Learned estimates of DFT results for known or invented materials (not simulated directly).

We ran ML-r2SCAN with HSE06 band edges on a H interstitial defect in Ag2PSe3 (P212121) (at the defect's most favorable μ limit) (remark: further charges may be stable) and found that its formation energy with Fermi level in mid gap is 1.49 eV.

We ran ML-r2SCAN with HSE06 band edges on an As-on-Ga antisite in La3InGa2As6 (R3) (at the defect's most favorable μ limit) (remark: further charges may be stable) and found that its formation energy with Fermi level in mid gap is 0.97 eV.